Neural-network predictions for materials that may not exist (not first-principles results)

ML-r²SCAN gives a solid solution of selenium in nickel at a temperature of 900 K a free energy of segregation to grain boundaries of -0.88 eV.
ML-r²SCAN gives a solid solution of iodine in molybdenum at a temperature of 500 K a free energy of segregation to grain boundaries of -1.76 eV.